Estimated by a model fitted to DFT

ML-predicted r2SCAN+rVV10 predicts that a hexagonal BaAg5(0001)/hexagonal HfB2(0001) stack has a work of separation of 3.36 J/m².

ML-predicted r2SCAN+rVV10 predicts that a tetragonal Ba3In2O6(001)/cubic BaSnO3(110) stack has a work of separation of 0.86 J/m².

ML-predicted r2SCAN+rVV10 gives a fcc Al(100)/tetragonal ZnGeAs2(100) stack (remark: this method failed a lab check: work of separation) a work of separation of 1.29 J/m².

ML-predicted r2SCAN+rVV10 gives an orthorhombic NiGe(001)/rhombohedral GeSb2Te4(0001) stack (remark: this method failed a lab check: work of separation) a work of separation of 0.65 J/m².

ML-predicted r2SCAN+rVV10 predicts that a film of Ag(111) on ZrC(110) (remark: this method has passed no lab check, and failed one on pairs that react) has a work of separation of 2.59 J/m².

ML-predicted r2SCAN+rVV10 predicts that a C15 YRh2(110)/cubic TiIr3(110) stack has a work of separation of 5.16 J/m².

ML-predicted r2SCAN+rVV10 predicts that a fcc Ni(100)/cubic VN(100) stack has a work of separation of 2.91 J/m².

ML-predicted r2SCAN+rVV10 predicts that a rhombohedral RbNdSe2(10-14)/orthorhombic RuSb2(110) stack has a work of separation of 0.47 J/m².